Estimated by a model fitted to DFT

tetragonal ZnP2(001) covered by tetragonal Pt2Si(101) by surrogate r2SCAN+rVV10 (remark: this method failed a lab check: work of separation) => ideal work of separation 1.5 J m-2
monoclinic HgCdO2(010) covered by hexagonal WSe2(0001) by surrogate r2SCAN+rVV10 => ideal work of separation 0.4 J m-2
I4/mcm Pt3Ge(101) on P21/c Bi2O3(010) by surrogate r2SCAN+rVV10 (remark: this method failed a lab check: work of separation) => ideal work of separation 0.7 J m-2
cubic TiC(100) covered by cubic AuZn(110) by surrogate r2SCAN+rVV10 => ideal work of separation 2.1 J m-2
cubic LaH2(111) covered by orthorhombic Pt2Ge3(100) by surrogate r2SCAN+rVV10 => ideal work of separation 2.4 J m-2
tetragonal Bi2O2Se(112) covered by CrVO4-type InVO4(010) by surrogate r2SCAN+rVV10 => ideal work of separation 1.1 J m-2
orthorhombic Pd3B(010) covered by Mn5Si3-type Ti5Si3(10-10) by surrogate r2SCAN+rVV10 => ideal work of separation 4 J m-2
Fm-3m Li2Te(110) on Fm-3m CdF2(110) by surrogate r2SCAN+rVV10 => ideal work of separation 1.1 J m-2
Sn(100)/Sn-ended Zr2SnC(0001) by surrogate r2SCAN+rVV10 (remark: this method has passed no lab check, and failed one on pairs that react) => ideal work of separation 1.5 J m-2
cubic SiC2N4(110) covered by hexagonal Nb3S4(10-10) by surrogate r2SCAN+rVV10 (remark: this method failed a lab check: work of separation) => ideal work of separation 0.9 J m-2
rhombohedral KHoS2(0001) covered by monoclinic Ni3Sn4(100) by surrogate r2SCAN+rVV10 (remark: this method failed a lab check: work of separation) => ideal work of separation 0.4 J m-2
face-centered cubic Rh(100) covered by hexagonal Ru(0001) by surrogate r2SCAN+rVV10 => ideal work of separation 5.2 J m-2
orthorhombic Au2O3(110) covered by α-GaF3(01-12) by surrogate r2SCAN+rVV10 => ideal work of separation 1.2 J m-2
R-3m RbTbSe2(10-11) on R-3m RbSmSe2(10-11) by surrogate r2SCAN+rVV10 => ideal work of separation 0.7 J m-2
body-centered cubic Na(110) covered by L12 Ni3Si(111) by surrogate r2SCAN+rVV10 => ideal work of separation 1.5 J m-2
body-centered cubic Ra(110) covered by tetragonal Sn(110) by surrogate r2SCAN+rVV10 => ideal work of separation 1.6 J m-2
I41/amd Sn(110) on Pnma IrSi(010) by surrogate r2SCAN+rVV10 => ideal work of separation 2.3 J m-2
Pnnm PtGe2(010) on Pnnm FeP2(101) by surrogate r2SCAN+rVV10 (remark: this method failed a lab check: work of separation) => ideal work of separation 2.3 J m-2
Fm-3m TaN(100) on Fm-3m Pb(100) by surrogate r2SCAN+rVV10 => ideal work of separation 1.1 J m-2
hexagonal Pt2Ge(10-10) covered by tetragonal Nb3B2(111) by surrogate r2SCAN+rVV10 => ideal work of separation 4.3 J m-2
orthorhombic Na2PtO2(011) covered by hexagonal MoC(10-11) by surrogate r2SCAN+rVV10 (remark: this method failed a lab check: work of separation) => ideal work of separation 0.8 J m-2
cubic Ge(110) covered by monoclinic TiS3(001) by surrogate r2SCAN+rVV10 => ideal work of separation 0.6 J m-2
tetragonal CdSiAs2(110) covered by hexagonal close-packed Os(10-10) by surrogate r2SCAN+rVV10 (remark: this method failed a lab check: work of separation) => ideal work of separation 2.9 J m-2
orthorhombic ZrTe5(010) covered by cubic VH2(111) by surrogate r2SCAN+rVV10 => ideal work of separation 0.5 J m-2
Pnnm PtGe2(101) on P63/mmc Mo2GaC(10-10) by surrogate r2SCAN+rVV10 => ideal work of separation 2 J m-2
body-centered cubic Ag3PO4(110) covered by ζ-Fe2N-type W2C(010) by surrogate r2SCAN+rVV10 (remark: this method failed a lab check: work of separation) => ideal work of separation 2.6 J m-2
B2 TmTl(111) covered by orthorhombic ScGe(111) by surrogate r2SCAN+rVV10 => ideal work of separation 1.9 J m-2
monoclinic As2Te3(001) covered by tetragonal TiAl3(001) by surrogate r2SCAN+rVV10 (remark: this method failed a lab check: work of separation) => ideal work of separation 2.2 J m-2
hexagonal InN(0001)B covered by trigonal Pd3P2S8(0001) by surrogate r2SCAN+rVV10 => ideal work of separation 0.7 J m-2
tetragonal ScPO4(100) covered by cubic ZnTe(110) by surrogate r2SCAN+rVV10 => ideal work of separation 0.5 J m-2
rhombohedral Ni3S2(10-11) covered by hexagonal YCu5(10-10) by surrogate r2SCAN+rVV10 => ideal work of separation 2.4 J m-2
hexagonal WC(10-10) covered by cubic Ni3Ge(100) by surrogate r2SCAN+rVV10 => ideal work of separation 5.2 J m-2